Estimates from a network trained on simulations for possibly hypothetical materials:

ML-DFT (r2SCAN) run on SrGaSn5 (#1) finished: estimated band gap = 0.00 eV
ML-r2SCAN+rVV10 run on MgIn3AsSe4 (#160) finished: estimated band gap = 1.04 eV
ML-DFT (r2SCAN) run on Ba5Pt2Ge (#148) finished: estimated band gap = 0.00 eV
ML-DFT (r2SCAN) run on AcCo2Al9 (#191) finished: estimated band gap = 0.00 eV